{"compound": "Co2Y3Si", "space_group": "C2/c", "method": "ML-r²SCAN", "cohesive energy [eV/atom]": 4.74}
{"compound": "LiSnSiO4H", "space_group": "P21", "method": "ML-r2SCAN+D4", "net magnetic moment [μB per atom]": 0.000}
{"compound": "Sn2Ni2Co3Sb8", "space_group": "P4/mmm", "method": "ML-r²SCAN", "net magnetic moment [μB per atom]": 0.001}
{"compound": "In3MoO6", "space_group": "Ia-3", "method": "ML-r²SCAN", "highest phonon frequency [cm-1]": 629}